Properties predicted by machine learning for known or invented materials:

compound & space group & theory & estimated band gap [eV] \\
\hline
Ca3NiC6 & P63/m & ML-r2SCAN+rVV10 & 0.47 \\